# Approximate values from a learned model for real and hypothetical materials (not simulated directly)

ML-HSE06 + SOC run on In0.1875Al0.3125Ga0.5N/AlxGa1−xN (x = 0.5625) heterojunction on a (0001) GaN substrate finished: estimated first layer's gap = 3.06 eV